These calculated values have been blurred a little, so none is exact

Crystal  Space group  Case  Method  Remark  Result
m-HfO$_{2}$  -  pair made of interstitial hydrogen and a titanium atom occupying a hafnium lattice site (H$_\text{i}$–Ti$_\text{Hf}$)  approximate HSE  -  E(+/0) - E$_{VBM}$ 3.37 eV
wurtzite GaN  -  pair made of a fluorine atom occupying a nitrogen lattice site and a boron atom occupying a gallium lattice site (FN–BGa)  approximate HSE  -  E(2+/0) - E$_{VBM}$ 3.07 eV
BN  F-43m  B vacancy  approximate HSE  -  E(-/2-) - E$_{VBM}$ 3.04 eV
bixbyite In2O3  Ia-3  Al on In's site next to Ga on In's site  approximate HSE  -  E(+/0) - E$_{VBM}$ 0.35 eV
β-Ga2O3  C2/m  Fe on Ga's site next to interstitial Li  approximate HSE  -  E(2+/+) - E$_{VBM}$ -0.18 eV
monoclinic ZrO$_{2}$  #14  pair made of an oxygen monovacancy and a calcium atom occupying a zirconium lattice site (VO–CaZr)  approximate HSE  -  E(-/2-) - E$_{VBM}$ 5.39 eV
alpha-Al2O3  R-3c  Si on Al's site next to Zr on Al's site  approximate HSE  -  E(2+/0) - E$_{VBM}$ 5.73 eV
quartz (SiO$_{2}$)  #154  pair made of a magnesium atom occupying a silicon lattice site and a boron atom occupying a silicon lattice site (MgSi–BSi)  approximate HSE  -  E(-/2-) - E$_{VBM}$ 3.59 eV
quartz-type GeO$_{2}$  -  pair made of a phosphorus atom occupying a germanium lattice site and an aluminum atom occupying a germanium lattice site (PGe–AlGe)  approximate HSE  -  E(+/0) - E$_{VBM}$ 0.67 eV
4H-SiC  -  pair made of interstitial fluorine and the carbon self-interstitial (F$_\text{i}$–C$_\text{i}$)  approximate HSE  -  E(-/2-) - E$_{VBM}$ 2.61 eV
zircon-type HfSiO$_{4}$  -  pair made of interstitial hydrogen and an oxygen monovacancy (H$_\text{i}$–V$_\text{O}$)  approximate HSE  the atom fills the vacancy  E(3+/+) - E$_{VBM}$ 1.76 eV
c-Si  -  selenium–vacancy pair (VSi–SeSi)  approximate HSE  at or just beyond a band edge in HSE06  E(2+/+) - E$_{VBM}$ -0.43 eV
wurtzite AlN  #186  pair made of a nitrogen monovacancy and a hafnium atom occupying an aluminum lattice site (VN–HfAl)  approximate HSE  -  E(+/0) - E$_{VBM}$ 3.16 eV